* C$_{15}$H$_{16}$N$_{2}$S [P$\bar{1}$, triclinic]: ML-r2SCAN+rVV10 incompressibility 11.5 GPa
* Cs3NaNp3S8 [R-3m]: ML-r2SCAN+rVV10 incompressibility 34.6 GPa